## mercury zinc selenide HgZn3Se4 (space group Pmn21, no. 31), Cl_Se center
an ML model of the study of a defect (r2SCAN+rVV10, against HSE06's band edges, with one trapped carrier's self-interaction removed) results
remark: further charges may be stable
defect formation energy for a midgap Fermi level, minimized over the allowed atomic chemical potentials: 0.49 eV

## KCuHF6 (space group P1, no. 1)
ML-HSE06 results
predicted energy band gap: 3.15 eV

## CaPtF5 (space group C2/c)
ML-r2SCAN results
remark: without LO-TO splitting
highest phonon wavenumber at q = 0 (without LO–TO splitting): 601 cm⁻¹

## barium hexafluorostannate (space group R-3, no. 148), O_F center
ML-r2SCAN with HSE06 band edges results
remark: further charges may be stable
(0/-) acceptor level above the valence band: 4.54 eV